| compound | space group | case | method | remark | result |
|---|---|---|---|---|---|
| La8Ge3SiTe4 | R-3m, no. 166 | - | ML-r2SCAN+rVV10 | - | minimum reflectance of the dip 30.1 % |
| Ba3Cu2Ge2 | Immm | - | ML-r2SCAN meta-GGA | - | r.m.s. Fermi speed 3.29 ×10⁵ m/s |
| cubic Lu2O3 (100) grown on cubic NaF (100) | - | - | ML-r2SCAN+rVV10 | - | interface dipole potential step ΔV 1.08 eV |
| NiTi4As | P4/mcc, no. 124 | - | ML-r2SCAN meta-GGA | - | ħω_p (max) 2.77 eV |
| InCa4LiH2N6 | P1, no. 1 | P(N), in the growth environment that most promotes this defect | ML-r2SCAN with HSE06 band edges | further charges may be stable | formation energy at the VBM for charge state +1 1.78 eV |
| MgTlRbF4 | I4mm, no. 107 | - | ML-HSE06 hybrid DFT | - | predicted smallest direct gap including spin–orbit coupling (SOC) 5.03 eV |
| Ta (110) bonded to TiSi (110) (FeB structure) | - | - | ML-r2SCAN+rVV10 | this method failed a lab check | wetting angle θ 70 ° |
| Cs3Sr2Si2AuS8 | P-1, no. 2 | - | ML-r2SCAN+rVV10 | - | Debye characteristic temperature 190 K |
| BiGa2Ba5 | I4/mcm, no. 140 | - | ML-r2SCAN meta-GGA | - | D(E_F) 0.452 per eV per atom |
| Co11TiSiGe6 | P321, no. 150 | - | ML-r2SCAN meta-GGA | - | volume 12.0 A^3/atom |
| MoTa3S8 | P63/mmc, no. 194 | - | ML-r2SCAN+rVV10 | - | ε′(633 nm) 11.4 |
| Co2LaSb3 | C2/c, no. 15 | - | ML-r2SCAN+rVV10 | - | site magnetic moment (max.) 1.15 Bohr magnetons |
| Au5CuSe3 | P21/m, no. 11 | - | ML-r2SCAN+rVV10 | - | spin-orbit-corrected formation energy per atom 0.01 eV atom⁻¹ |
| Ni2BaSi2 | Cmcm, no. 63 | - | ML-r2SCAN meta-GGA | - | ε″ (interband, 0.75 eV) 17.9 |
| Be4Hf7NdN12 | C2/m, no. 12 | - | ML-r2SCAN meta-GGA | - | density 9.8 g/cm3 |
| Pd5Hg12La8O32 | P212121, no. 19 | (211) facet, from the bulk band edges | ML-r2SCAN meta-GGA | - | electron affinity χ 4.21 eV |
| Pt3C | R-3m, no. 166 | - | ML-r2SCAN meta-GGA | - | vibrational contribution to the free energy at 298 K -16 meV per atom |
| Nb2BaRa3O9 | P-3m1, no. 164 | - | ML-r2SCAN shifted to the HSE06 gap | - | Δn at 589 nm 0.036 |
| Pd2BiNaO4 | P4/nmm, no. 129 | - | ML-r2SCAN meta-GGA | - | hole polaron stabilization energy 46 meV |
| orthorhombic GeSe (100)/orthorhombic BaCl2 (001) heterointerface | - | - | ML-r2SCAN+rVV10 with HSE06 band edges | - | CBO (GeSe relative to BaCl2) -2.48 eV |
| KV2InW2O13 | Cc | at 300 K | ML-r2SCAN meta-GGA | - | phonon thermal diffusivity D_ph 0.45 mm²/s |
| a-Al0.58Ge0.21Si0.21O1.71 | - | - | ML-r2SCAN+rVV10 | a learned potential made the glass | mean number of nearest neighbours around a cation 4.42 |
| CaMg5 | I4/mmm | - | ML-r2SCAN meta-GGA | - | electronic density of states at the Fermi level N(E_F) 0.472 per eV per atom |
| Y4Mg3Si2 | Amm2 | - | ML-r2SCAN meta-GGA | - | average interband dielectric loss factor ε″ over the 800–2500 nm band 27.8 |
| Sr3Al2VO9 | P-3m1 | - | ML-r2SCAN meta-GGA | - | spin-wave bandwidth 479 meV |
| ZnAuYSc | F-43m, no. 216 | - | ML-r2SCAN meta-GGA | - | ε″ (interband, 1.25 eV) 12.3 |
| LaLiKF5 | P21/c, no. 14 | - | ML-r2SCAN meta-GGA | - | mean acoustic wave velocity 2.75 km s⁻¹ |
| RhCu4Ta | F-43m, no. 216 | - | ML-r2SCAN meta-GGA | - | K 218 GPa |
| CrAuPdMg | Pmmm, no. 47 | - | ML-r2SCAN meta-GGA | - | ratio of bulk to shear moduli (K/G) 2.51 |
| Se18H20S4 | P-1, no. 2 | - | ML-r2SCAN+rVV10 shifted to the HSE06 gap | - | direct absorption onset at α = 1 μm⁻¹ 2.48 eV |
| MnCoO4 | Pmm2, no. 25 | - | ML-r2SCAN+U | - | vibrational contribution to the free energy at 600 K 1 meV per atom |
| La3YSi3 | Cmcm, no. 63 | - | ML-r2SCAN meta-GGA | - | electronic density of states at the Fermi level N(E_F) 0.552 per eV per atom |